# ML estimates (not simulated directly)

Within ML-r2SCAN, quasi-harmonic to first order, ZrAu$_4$InSn$_6$ (space group P$\bar{4}$2m, No. 111) is found to have a mean linear thermal expansion at 300 K by r2SCAN of 15 10⁻⁶/K.